Predictions of a model fitted to DFT for materials that may not exist (not simulated directly).

| crystal | space group | method | minimum Drude plasma frequency over polarization directions [eV] |
|---|---|---|---|
| orthorhombic PtSn6CuYCa | Pmm2 | ML-r²SCAN+rVV10 | 2.8 |
| BaScAl2Ge2 | P-3m1 | ML-DFT (r2SCAN) | 2.7 |
| orthorhombic Al4GaCu | Cmcm | ML-DFT (r2SCAN) | 6.1 |
| trigonal Bi2Sn5Mg4Ca5Te2 | P3m1 | ML-DFT (r2SCAN) | 0.4 |
| cubic CuSb | Fd-3m | ML-r²SCAN+rVV10 | 6.9 |
| tetragonal SnInAl2Ge3 | I4/mmm | ML-DFT (r2SCAN) | 3.2 |
| tetragonal RhRuSrSi2 | P4/nmm | ML-DFT (r2SCAN) | 2.9 |
| Y2Mn2V3Si6Ru11 | P21/c | ML-DFT (r2SCAN) | 1.3 |
| orthorhombic Y3N3Ga | Cmcm | ML-DFT (r2SCAN) | 1.5 |
| tetragonal Tm2LaAsN | P-4m2 | ML-DFT (r2SCAN) | 3.1 |
| tetragonal W3Pt3Mo3V18Er | P4/mmm | ML-DFT (r2SCAN) | 2.5 |
| Sc5Pt6Ga | Immm | ML-DFT (r2SCAN) | 4.3 |
| SrPd3As | Cmcm | ML-DFT (r2SCAN) | 2.9 |
| MgPd3Ga3 | R-3m | ML-DFT (r2SCAN) | 5.8 |
| orthorhombic TaCaO3 | Pnma | ML-DFT (r2SCAN) | 3.9 |
| Sr3La4Zn2 | Cmmm | ML-DFT (r2SCAN) | 1.5 |
| Er3MgAl7Si4Ge6 | P-6m2 | ML-DFT (r2SCAN) | 1.9 |
| trigonal Ni5B2 | P3m1 | ML-DFT (r2SCAN) | 2.8 |
| hexagonal Zn3AuRh2Zr3 | P-62m | ML-DFT (r2SCAN) | 2.7 |
| LaPd3In2 | P6/mmm | ML-DFT (r2SCAN) | 3.3 |
| tetragonal Al2Zr4N | I4_1/amd | ML-DFT (r2SCAN) | 1.8 |
| trigonal Mg2Si6Ge8B2Ru5 | P3 | ML-DFT (r2SCAN) | 1.2 |
| monoclinic Ga3Y14Sr2P3S10 | Pm | ML-DFT (r2SCAN) | 1.9 |
| rhombohedral Pt2IrCd4 | R-3m | ML-DFT (r2SCAN) | 4.2 |